Surrogate-model predictions (not first-principles results):

We ran ML-r²SCAN on a learned potential's paths on Al migration by the vacancy mechanism in Fe5Al8 (space group I-43m) (path: the easiest) and found that its migration barrier is 0.2 eV.

We ran ML-r²SCAN on a learned potential's paths on Ge diffusion via vacancies in Ti2GeSi (space group No. 11) (path: the easiest) and found that its migration barrier is 0.7 eV.

We ran ML-HSE06 on a learned potential's paths on Sr diffusion via vacancies in SrGa4O7 (space group No. 15) (ion charge: 2, path: the easiest) and found that its migration barrier is 3.5 eV.

When vanadium diffusion via vacancies in V3Ga3Ir2 (space group No. 135) (path: the easiest) is calculated with ML-r²SCAN on a learned potential's paths, the migration barrier is 1.9 eV.

When Sr diffusion via vacancies in SrBiO(BO3) (space group No. 62) (ion charge: 2, path: the easiest) is calculated with ML-r²SCAN on a learned potential's paths, the migration barrier is 2.6 eV.

We ran ML-r²SCAN+U on a learned potential's paths on Sr diffusion via vacancies in SrCo4O8 (space group No. 166) (ion charge: 2, path: the easiest) and found that its migration barrier is 1.2 eV.

We ran ML-r²SCAN on a learned potential's paths on Zn diffusion via vacancies in Nb3Zn12Ni2Pt4 (space group No. 28) (path: the easiest) and found that its migration barrier is 0.6 eV.

When Ni diffusion via vacancies in NiTe (nickel(II) telluride) (space group No. 194) (path: the easiest) is calculated with ML-r²SCAN on a learned potential's paths, the migration barrier is 0.9 eV.

When Cs interstitial migration in Cs2Sr2Bi2O (space group No. 139) (ion charge: 2, path: the easiest) is calculated with ML-r²SCAN+rVV10 on a learned potential's paths, the migration barrier is 0.2 eV.

When Mg migration by the interstitial mechanism in TaMg2 (space group P63/mmc) (path: the easiest) is calculated with ML-r²SCAN on a learned potential's paths, the migration barrier is 0.1 eV.

When Y migration by the interstitial mechanism in FeY12 (space group Im-3) (path: the easiest) is calculated with ML-r²SCAN on a learned potential's paths, the migration barrier is 0.4 eV.

When Au interstitial migration in TbYSbAu (space group No. 160) (path: the easiest) is calculated with ML-r²SCAN+rVV10 on a learned potential's paths, the migration barrier is 0.6 eV.

When Cu diffusion via vacancies in PrCuO2 (space group No. 166) (ion charge: 3, path: the easiest) is calculated with ML-r²SCAN on a learned potential's paths, the migration barrier is 1.6 eV.

When Ni migration by the interstitial mechanism in NiTi4O9 (space group Pmmn) (charge: 2, path: the easiest) is calculated with ML-HSE06 on a learned potential's paths, the migration barrier is 1.8 eV.

We ran ML-r²SCAN on a learned potential's paths on Fe diffusion via vacancies in Y2InFe2Si (space group No. 47) (path: the easiest) and found that its migration barrier is 1.2 eV.

We ran ML-HSE06 on a learned potential's paths on Pt diffusion via vacancies in Hg2Pt3O8 (space group No. 166) (ion charge: 2, path: the easiest) and found that its migration barrier is 2.1 eV.

When Ca interstitial migration in CaNi2Sb2 (space group No. 139) (path: the easiest) is calculated with ML-r²SCAN on a learned potential's paths, the migration barrier is 0.4 eV.

When Si diffusion via vacancies in Si2Bi2O7 (space group No. 137) (ion charge: 2, path: the easiest) is calculated with ML-HSE06 on a learned potential's paths, the migration barrier is 2.5 eV.

When S diffusion via vacancies in ScS (scandium monosulfide) (space group No. 225) (path: the easiest) is calculated with ML-r²SCAN on a learned potential's paths, the migration barrier is 2.2 eV.

We ran ML-r²SCAN on a learned potential's paths on In diffusion via vacancies in Ag2InAlO4 (space group No. 149) (ion charge: 2, path: the easiest) and found that its migration barrier is 1.5 eV.

We ran ML-HSE06 on a learned potential's paths on Te interstitial migration in BaTe (barium telluride) (space group No. 225) (path: the easiest) and found that its migration barrier is 0.2 eV.

We ran ML-r²SCAN+U on a learned potential's paths on O diffusion via vacancies in Rb2Np3OsO12 (space group No. 227) (path: the easiest) and found that its migration barrier is 0.9 eV.

We ran ML-r²SCAN on a learned potential's paths on Zr diffusion via vacancies in Zr3Sn3Pd2Pt (space group No. 62) (ion charge: 2, path: the easiest) and found that its migration barrier is 2.2 eV.

We ran ML-HSE06 on a learned potential's paths on Ni migration by the interstitial mechanism in NiS (space group P63mc) (charge: 2, path: the easiest) and found that its migration barrier is 0.5 eV.

When Mg migration by the vacancy mechanism in Mg2HfS4 (space group I4/mmm) (charge: 2, path: the easiest) is calculated with ML-r²SCAN+rVV10 on a learned potential's paths, the migration barrier is 0.7 eV.

We ran ML-r²SCAN on a learned potential's paths on Au diffusion via vacancies in CaEr3Ni12Pt4Au4 (space group No. 194) (path: the easiest) and found that its migration barrier is 1.3 eV.

When C interstitial migration in HfC (hafnium monocarbide) (space group No. 225) (path: the easiest) is calculated with ML-r²SCAN on a learned potential's paths, the migration barrier is 0.6 eV.

When Cs diffusion via vacancies in CsYF4 (space group No. 62) (ion charge: 1, path: the easiest) is calculated with ML-r²SCAN on a learned potential's paths, the migration barrier is 0.6 eV.

When Au migration by the interstitial mechanism in GaAu3Ge (space group P4/nmm) (path: the easiest) is calculated with ML-r²SCAN on a learned potential's paths, the migration barrier is 0.2 eV.

When P interstitial migration in filled skutterudite ThFe4P12 (path: the easiest) is calculated with ML-r²SCAN+rVV10 on a learned potential's paths, the migration barrier is 1.1 eV.

When Ra diffusion via vacancies in Ra2Nb2O7 (space group No. 36) (ion charge: 2, path: the easiest) is calculated with ML-HSE06 on a learned potential's paths, the migration barrier is 1.7 eV.

We ran ML-HSE06 on a learned potential's paths on Y interstitial migration in Y3ScO6 (space group No. 206) (ion charge: 3, path: the easiest) and found that its migration barrier is 1.5 eV.